Formula & Symmetry & Case & Method & Remark & Result \\
\hline
amorphous Sn96As4 oxide & - & - & ML-r2SCAN & a learned potential made the glass & ε(0) 15 \\
Al$_{4}$Fe$_{3}$ & I4/mmm & (103) surface plane & ML-r2SCAN & - & E$_{vac}$ − E$_{F}$ 4.2 eV \\
CdBaB$_{2}$O$_{5}$ & P$\bar{1}$ & - & ML-r²SCAN0 & - & total (electronic + ionic) dielectric constant 8 \\
Y3MgIn2 & P4/mmm & - & ML-r2SCAN & - & ΔH$_{f}$ -0.5 eV/atom \\
ScTb$_{3}$S$_{6}$ & Ia$\bar{3}$ & - & ML-r²SCAN+rVV10 & without LO-TO splitting & highest phonon wavenumber at q = 0 (without LO–TO splitting) 341 1/cm \\
amorphous gallium-antimony-selenium (27 at.% Ga, 20 at.% Sb and 53 at.% Se) & - & - & an ML model of a learned potential & - & dens. 5.0 g/cm³ \\
Zn$_{3}$Co$_{2}$La$_{3}$ & Cmcm & - & ML-r2SCAN & - & predicted band gap E$_{g}$ 0.0 eV \\
Ta$_{3}$SeCl$_{7}$ & P3m1 & - & ML-r²SCAN+rVV10 & - & electron effective mass m* 3 m_e \\
GaAs/ZnS0.8125Te0.1875 on GaAs(001) & - & - & ML-HSE06 with spin–orbit coupling & this method failed a lab check & band offset CBM(second layer) − CBM(first layer) 0.2 eV \\
YbZnIn & P63/mmc & (11-20) surface & ML-r2SCAN & - & E$_{vac}$ − E$_{F}$ 3.9 eV \\
Cd (0001)/La$_{2}$SiO$_{5}$ (100) & - & - & ML-r²SCAN+rVV10 with HSE06 band edges & - & n-type SBH 2.5 eV \\
film of ScGa on Ge (111) & - & - & ML-r²SCAN with HSE06 band edges & this method failed a lab check & n-type SBH 0.4 eV \\